| formula | space group | case | theory | remark | result |
|---|---|---|---|---|---|
| Ni<sub>2</sub>SnTe<sub>3</sub> (010) | Cc | - | ML-r²SCAN+rVV10 | - | vacuum work function 4.80 eV |
| AuRhSn<sub>2</sub> | C2/c | - | ML-r²SCAN+rVV10 | - | estimated band gap E<sub>g</sub> 0.00 eV |
| monolayer WS2 on NbC(100) | - | - | ML-r²SCAN+rVV10 with HSE06 band edges | this method failed a lab check | n-type Schottky barrier height 0.23 eV |
| monolayer GaTe on Ir(111) | - | - | ML-r²SCAN+rVV10 with HSE06 band edges | this method failed a lab check | n-type Schottky barrier height 0.82 eV |
| Ga4Te5S | Pmm2 | S on Te's site | ML-r²SCAN+rVV10 with HSE06 band edges | further charges may be stable | (+/0) defect level above the top of the valence band 0.01 eV |
| RbErS<sub>2</sub> | R-3m | rubidium interstitial migration, ion charge: 2, path: the easiest | ML-r²SCAN on a learned potential's paths | - | migration barrier 0.31 eV |
| TiSi<sub>2</sub>(001) (Fddd)/corundum-type Mg<sub>4</sub>Nb<sub>2</sub>O<sub>9</sub>(0001) contact | - | - | ML-r²SCAN+rVV10 with HSE06 band edges | this method failed a lab check | n-type Schottky barrier height 1.19 eV |
| SrZrO<sub>3</sub>/SrZr<sub>0.5</sub>Sn<sub>0.5</sub>O<sub>3</sub> heterojunction, coherently strained to (001)-oriented KTaO<sub>3</sub> | - | - | an ML model of a dielectric-dependent hybrid+SOC | this method failed a lab check | conduction-band edge of SrZr<sub>0.5</sub>Sn<sub>0.5</sub>O<sub>3</sub> above that of SrZrO<sub>3</sub> 0.78 eV |
| PbHfO<sub>3</sub>/LaAlO<sub>3</sub> heterojunction, coherently strained to (001)-oriented Ba<sub>0.5</sub>Ca<sub>0.5</sub>Zr<sub>0.75</sub>Ti<sub>0.25</sub>O<sub>3</sub> | - | - | an ML model of a dielectric-dependent hybrid+SOC | this method failed a lab check | conduction-band edge of LaAlO<sub>3</sub> above that of PbHfO<sub>3</sub> 1.31 eV |
| La<sub>2</sub>AgSb<sub>2</sub> | C2/m | - | ML-r²SCAN+rVV10 | - | bulk modulus B<sub>0</sub> 63 GPa |
| Rh | Fm-3m | dilute Ag solute | ML-r2SCAN meta-GGA | - | ΔH<sub>sol</sub> (elemental solute reference) 1.13 eV |
| Cs2Sr9Ga4Ge12 | P31m | - | ML-r2SCAN meta-GGA | - | formation energy per atom -0.58 eV atom⁻¹ |
| Zn(0001) on HfSiO4(101) (zircon structure) | - | - | ML-r²SCAN+rVV10 with HSE06 band edges | - | n-type Schottky barrier height 3.27 eV |
| La<sub>3</sub>Sc<sub>6</sub>AgRu<sub>5</sub>Rh<sub>9</sub> | Cmmm | - | ML-r2SCAN meta-GGA | - | shear elastic modulus 50 GPa |
| Si<sub>3</sub>Hg<sub>12</sub>Ge<sub>2</sub>Se<sub>2</sub>S<sub>20</sub> | Fdd2 | neutral missing silicon atom (VSi), under silicon-rich conditions | ML-r²SCAN+rVV10 | - | defect formation energy 3.72 eV |
| Al<sub>0.0625</sub>Ga<sub>0.9375</sub>P<sub>0.6875</sub>Sb<sub>0.3125</sub>/In<sub>0.875</sub>Ga<sub>0.125</sub>As<sub>0.875</sub>P<sub>0.125</sub> heterojunction, coherently strained to (110)-oriented GaAs | - | - | ML-HSE06+SOC | this method failed a lab check | valence-band edge of Al<sub>0.0625</sub>Ga<sub>0.9375</sub>P<sub>0.6875</sub>Sb<sub>0.3125</sub> above that of In<sub>0.875</sub>Ga<sub>0.125</sub>As<sub>0.875</sub>P<sub>0.125</sub> -0.19 eV |
| ordered PbZr<sub>0.75</sub>Ti<sub>0.25</sub>O<sub>3</sub> | Cm | - | ML-r2SCAN meta-GGA | - | static relative permittivity 70 |
| amorphous Mo51N43P6 | - | - | ML-r2SCAN meta-GGA | a learned potential made the glass | energy of formation ΔE<sub>f</sub> -0.27 eV atom⁻¹ |
| a-Hf<sub>0.55</sub>Si<sub>0.25</sub>Lu<sub>0.14</sub>Al<sub>0.06</sub>O<sub>1.9</sub> | - | - | ML-r²SCAN+rVV10 | a learned potential made the glass | energy of formation ΔE<sub>f</sub> -3.50 eV atom⁻¹ |
| Pm-3m SrHg(110) on Fm-3m NaBr(100), fit 3 | - | - | ML-r²SCAN+rVV10 with HSE06 band edges | this method failed a lab check | n-type Schottky barrier height 0.82 eV |
| BaHfSeS<sub>2</sub> | P4/mmm | silicon interstitial (Si<sub>i</sub>), at the chemical potential limit most favorable to the defect | ML-r²SCAN+rVV10 with HSE06 band edges | further charges may be stable | defect formation energy at mid-gap 0.78 eV |
| BiScIn<sub>2</sub>S<sub>6</sub> | Cmcm | - | ML-HSE06 hybrid DFT | - | estimated band gap E<sub>g</sub> 2.42 eV |
| KDyCuO3 | C2/m | - | ML-r2SCAN meta-GGA | 4f levels left out | estimated band gap E<sub>g</sub> 1.22 eV |
| Be<sub>7</sub>Zn<sub>4</sub>Hg<sub>4</sub>Te<sub>8</sub>Se<sub>7</sub> | Cm | antimony on the tellurium site (SbTe) | ML-HSE06 hybrid DFT | further charges may be stable | (0/−) defect level above the top of the valence band 0.33 eV |